Neural-network predictions for materials that may not exist (not simulated directly).

ML-r²SCAN+rVV10 with HSE06 band edges run on C15 LuIr2 (111) on top of hexagonal AlN (0001)A, lattice match 2 (remark: this method failed a lab check) finished: n-type barrier height = 3.02 eV
ML-r²SCAN+rVV10 with HSE06 band edges run on P6/mmm NbB2(0001) on Pm-3m LaAlO3(110) (remark: this method failed a lab check) finished: n-type barrier height = 0.72 eV
ML-r²SCAN+rVV10 with HSE06 band edges run on cubic TaC (100) on top of cubic PbS (100) (remark: this method failed a lab check) finished: n-type barrier height = -0.48 eV
ML-r²SCAN+rVV10 with HSE06 band edges run on C49 ZrSi2 (010) on top of Ruddlesden-Popper Ca3Ti2O7 (100) (remark: this method failed a lab check) finished: n-type barrier height = 0.23 eV
ML-r²SCAN+rVV10 with HSE06 band edges run on orthorhombic ScGe2 (010) on top of scheelite-type HfGeO4 (112) (remark: this method failed a lab check) finished: n-type barrier height = 1.93 eV
ML-r²SCAN+rVV10 with HSE06 band edges run on body-centered tetragonal In (101) on top of cubic SrF2 (111) (remark: this method failed a lab check) finished: n-type barrier height = 3.06 eV
ML-r²SCAN+rVV10 with HSE06 band edges run on cubic ScS (100) on top of hexagonal AlN (10-10) (remark: this method failed a lab check) finished: n-type barrier height = 2.19 eV
ML-r²SCAN+rVV10 with HSE06 band edges run on hexagonal Ti2InN (0001) on top of cubic BaS (100) (remark: this method failed a lab check) finished: n-type barrier height = 0.02 eV
ML-r²SCAN+rVV10 with HSE06 band edges run on WC-type HfN (10-11) on top of tetragonal Si3Ge (112) [diamond structure (110)] (remark: this method failed a lab check) finished: n-type barrier height = 0.46 eV
ML-r²SCAN+rVV10 with HSE06 band edges run on tetragonal Ni2B (101) on top of tetragonal ThOTe (001) (remark: this method failed a lab check) finished: n-type barrier height = -0.19 eV
ML-r²SCAN+rVV10 with HSE06 band edges run on rhombohedral Y2C (0001) on top of monoclinic MgMoO4 (110) (remark: this method failed a lab check) finished: n-type barrier height = 0.58 eV
ML-r²SCAN+rVV10 with HSE06 band edges run on fcc Au (110) on top of rhombohedral B (01-12) (remark: this method failed a lab check) finished: n-type barrier height = 1.55 eV